# Approximate values from a learned model for known or invented materials (not first-principles results)

## LaPtAl (Pnma)
ML-r2SCAN results
highest plasma frequency: 3.0 eV

## Ta2Al11InNi4 (P2/c)
ML-r2SCAN results
highest plasma frequency: 3.6 eV

## CaGa12 (I4/mmm)
ML-r2SCAN results
highest plasma frequency: 7.7 eV

## Ba2Pt4InZn3 (P-4m2)
ML-r2SCAN results
highest plasma frequency: 4.5 eV

## Sr3Sc2Al3In4Ag2Pd3 (P4mm)
ML-r2SCAN results
highest plasma frequency: 4.4 eV

## Ga2Cu3PdPt2 (P2/m)
ML-r2SCAN results
highest plasma frequency: 6.7 eV

## FePt2O6 (P-31m)
ML-r2SCAN results
highest plasma frequency: 1.4 eV

## Ca6Rh2S (R-3)
ML-r2SCAN results
highest plasma frequency: 2.3 eV

## Al2InSbPd6Pt6 (P4/mmm)
ML-r2SCAN results
highest plasma frequency: 3.4 eV

## LaAu2Si2 (I4/mmm)
ML-r2SCAN results
highest plasma frequency: 5.2 eV

## La5Ti4Ag4 (I4/m)
ML-r2SCAN results
highest plasma frequency: 2.0 eV

## Sc6Rh2Al (Immm)
ML-r2SCAN results
highest plasma frequency: 1.7 eV

## Al18In3Fe3Rh4 (I41/amd)
ML-r2SCAN results
highest plasma frequency: 2.9 eV

## Ca3Ge2 (P4/mbm)
ML-r2SCAN results
highest plasma frequency: 3.2 eV

## Ba4Ga3Si (Pmm2)
ML-r2SCAN results
highest plasma frequency: 2.1 eV

## Y4Au2Zn (R-3m)
ML-r2SCAN results
highest plasma frequency: 2.8 eV

## La5CaAg4 (P4/mmm)
ML-r2SCAN results
highest plasma frequency: 3.6 eV

## Li3BO (R-3m)
ML-r2SCAN results
highest plasma frequency: 4.5 eV

## Zr2NiSi2 (C2/m)
ML-r2SCAN results
highest plasma frequency: 3.0 eV

## Si5IrGe2 (Pbam)
ML-r2SCAN results
highest plasma frequency: 3.5 eV

## Y9ScAgGeC (P312)
ML-r2SCAN results
highest plasma frequency: 1.4 eV

## MgZrIr (P4/nmm)
ML-r2SCAN results
highest plasma frequency: 4.4 eV

## BaSr2Al3Ag12 (P-1)
ML-r2SCAN results
highest plasma frequency: 4.3 eV

## ordered Ta0.5Nb0.5Ir3 (P4/mmm)
ML-r2SCAN results
highest plasma frequency: 5.4 eV